ML-r2SCAN+rVV10 gives a (110)-oriented Bi1 Hg1 Na1 Sr1 surface [F-43m] (from the bulk band edges) an ionization potential (IP) of 3.37 eV.
ML-r2SCAN+rVV10 gives C10H8CaF4O6 [C2/c] a predicted bandgap of 4.18 eV.
ML-r2SCAN+rVV10 predicts that a film of copper(001) on yttrium oxyfluoride (0001) (rhombohedral oxyfluoride structure) (remark: this method failed a lab check) has an interfacial cleavage energy of 0.48 J m⁻².
ML-r2SCAN+rVV10 gives ordered Cs2AgIn0.25Ga0.75As2 [P222] (temperature: 300) an isotropic average of the lattice thermal conductivity tensor at 300 K without isotopic disorder (phonon Boltzmann equation, r2SCAN meta-GGA) of 0.41 W/(m·K).
ML-r²SCAN predicts that amorphous titanium tellurium oxide (Ti0.66Te0.34O2) (remark: a learned potential made the glass) has an ε(0) of 26.2.
ML-r2SCAN with hybrid band edges gives thulium oxide/InGaAs2 (remark: a learned potential made the glass; this method failed a lab check; 4f levels left out) a conduction band offset (Tm2O3 minus InGaAs2) of 2.58 eV.
ML-r2SCAN with HSE06 band edges gives arsenic at the selenium position (As_Se) in ullmannite-type BiIrSe (growth conditions giving the lowest defect formation energy) (remark: further charges may be stable) a defect formation energy at mid-gap of 0.57 eV.
ML-r2SCAN+rVV10 gives Si3As2Rh4Se15 [Fm-3m] an isotropic average of the lattice thermal conductivity tensor at 300 K without isotopic disorder (phonon Boltzmann equation, r2SCAN meta-GGA) of 2.52 W/(m·K).
ML-r2SCAN with HSE06's shift gives amorphous silicon aluminum lanthanum oxide (Al/(Si+Al+La) = 0.14, La/(Si+Al+La) = 0.07) (remark: a learned potential made the glass; this method failed a lab check) a predicted Tauc-plot optical bandgap of 6.76 eV.
ML-HSE predicts that the boron self-interstitial (B_i) in Al1 B3 N4 [Cm] (remark: further charges may be stable) has an E(+/0) - E_VBM of 3.48 eV.
an ML model of the study of a defect (r2SCAN, against HSE06's band edges) predicts that an interstitial fluorine atom (F_i) in Ca1 O5 Si2 [C2/c] (remark: further charges may be stable) has a ΔE_f of the defect at midgap under optimal growth conditions for its formation of 2.22 eV.
ML-r2SCAN+rVV10 with HSE06 band edges predicts that an orthorhombic antimony selenide (100)/loellingite iron diarsenide (101) stack has a VBO (Sb2Se3 − FeAs2) of -0.45 eV.
ML-r²SCAN predicts that SrAg2 [Imma] has an average linear thermal expansion coefficient at 300 K of 19.0 ppm/°C.
ML-r²SCAN predicts that ZnGaAlSe2S2 [P4] has a high-frequency dielectric constant ε_∞ (r2SCAN) of 5.60.
ML-r²SCAN gives amorphous silicon titanium yttrium oxide (Ti/(Si+Ti+Y) = 0.13, Y/(Si+Ti+Y) = 0.09) (remark: a learned potential made the glass) an ε(0) of 5.67.
ML-r²SCAN gives Ir1 Pt1 Sc1 Zn1 Zr2 [Cmcm] a predicted bandgap of 0.00 eV.
ML-r2SCAN+rVV10 gives amorphous barium strontium oxide (Ba0.68Sr0.32O) (remark: a learned potential made the glass) a Young's modulus of 38.6 GPa.
ML-HSE predicts that C4H12Nb10O8 [P4/mmm] has a predicted bandgap of 0.00 eV.
ML-r2SCAN+rVV10 gives the M'-GdTaO4(11-1)/tetragonal strontium disulfide (100) interface (remark: this method failed a lab check) a work of separation (WoS) of 0.89 J m⁻².
ML-r2SCAN with HSE06 band edges predicts that silicon(111) covered by vanadium phosphide (remark: this method failed a lab check) has an E_c − E_F at the interface of 0.52 eV.
ML-r²SCAN gives Mg2MnRh3 [Cmmm] a ΔH_f of -0.50 eV per atom.
ML-r2SCAN+rVV10 predicts that amorphous Sr–Te–S (15 at.% Sr, 53 at.% Te and 32 at.% S) (remark: a learned potential made the glass) has a Young's modulus of 21.9 GPa.
ML-r²SCAN gives a neutral Rh vacancy in Fe6Pd7Rh [I4cm] (Rh-rich) a ΔE_f of 1.43 eV.
ML-r²SCAN predicts that Ba1 Ga1 Ni2 S4 [P-1] has a ΔH_f of -1.03 eV per atom.